Machine-learning estimates, not calculations

According to estimated HSE06, the interstitial Mn atom in charge state +3 in wurtzite AlN has a migration energy of 2.13 eV.
According to ML-predicted HSE06, Hf_int(+1) in GaAs (space group F-43m) (zinc-blende) has a migration barrier of 1.95 eV.
At the ML-HSE06 level, vacancy-assisted Cd on Si sites (with V_Si) in charge state -2 in SiC (space group P63mc) (4H) shows an activation energy for migration of 3.97 eV.
According to ML-predicted r2SCAN, Fe migration by the vacancy mechanism in Au (space group Fm-3m) (fcc, on Au's site, paired with a vacancy of Au) has an energy barrier for diffusion (excluding formation) of 0.61 eV.
According to ML-predicted HSE06, the 0 state of B interstitial in Si (diamond-cubic) has a migration barrier of 0.83 eV.
At the surrogate r2SCAN level, the interstitial Al atom carrying total charge +3 in ZrO2 (space group P21/c) (monoclinic) shows a migration enthalpy of 2.22 eV.
According to ML-predicted r2SCAN, Fe_i in the 0 charge state in InGaAs2 (space group P-4m2) (ordered zinc-blende) has an activation energy for migration of 0.41 eV.
At the surrogate HSE06 level, the +2 state of vacancy-mediated Cd_C (V_C partner) in diamond shows a migration enthalpy of 8.56 eV.
At the estimated HSE06 level, interstitial P atoms in charge state +1 in zinc-blende CdTe shows a kinetic barrier to long-range diffusion of 0.65 eV.
At the estimated HSE06 level, C_O–V_O pair in the 0 charge state in GeO2 (α-quartz) shows a migration enthalpy of 3.09 eV.
At the estimated r2SCAN level, Ni interstitial, q = 0 in SiGe (ordered zinc-blende) shows an energy barrier for diffusion (excluding formation) of 0.48 eV.
According to ML-predicted HSE06, Ge_i in charge state 0 in anatase TiO2 has an activation energy for migration of 1.05 eV.
At the ML-predicted r2SCAN level, the Ag_C–V_C complex in TaC (space group Fm-3m) (rock-salt) shows a migration enthalpy of 4.2 eV.
According to ML-predicted HSE06, W migration by the interstitial mechanism in BeO (space group P63mc) (wurtzite, charge +1) has a diffusion barrier of 1.58 eV.
According to surrogate r2SCAN, mobile interstitial Ru in charge state +4 in polar orthorhombic HfO2 has a diffusion barrier of 3.21 eV.
According to ML-HSE06, Ba atom at an interstitial site with charge +2 in hafnon, HfSiO4 has a migration barrier of 0.76 eV.